Learned estimates of DFT results for real and hypothetical materials (not calculations):

When V$_{8}$In$_{2}$P$_{2}$Se$_{3}$S (space group P-6m2, hexagonal) is calculated with ML-r²SCAN, the minimum unscreened plasma frequency is 1.0 eV.

We ran ML-r²SCAN on Mg$_{4}$AgGe (space group Fdd2, orthorhombic) and found that its minimum unscreened plasma frequency is 3.9 eV.